1. orthorhombic TlZrAl (Pnma): ML-DFT-r2SCAN solar absorptance α$_{s}$ (opaque) 44.7 %
2. orthorhombic Dy$_{3}$Pd$_{2}$Ga$_{9}$ (Immm): ML-DFT-r2SCAN solar absorptance α$_{s}$ (opaque) 40.4 %
3. orthorhombic Al$_{8}$Ru$_{3}$Pt$_{3}$ (Pnma): ML-DFT-r2SCAN solar absorptance α$_{s}$ (opaque) 47.4 %
4. trigonal Sc$_{8}$FeCo$_{7}$C$_{12}$ (P$\bar{3}$): ML-DFT-r2SCAN solar absorptance α$_{s}$ (opaque) 50.4 %
5. LaRuVGe2 (I-4m2): ML-DFT-r2SCAN solar absorptance α$_{s}$ (opaque) 48.2 %
6. Hf2Sc6Nb9Mo6W3 (P4mm): ML-DFT-r2SCAN solar absorptance α$_{s}$ (opaque) 36.7 %
7. Y4TaAl2Pd3Au7 (Fmmm): ML-DFT-r2SCAN solar absorptance α$_{s}$ (opaque) 38.7 %
8. tetragonal Zn$_{4}$CuPd$_{7}$Pt$_{4}$ (P4$_{2}$/n): ML-DFT-r2SCAN solar absorptance α$_{s}$ (opaque) 33.1 %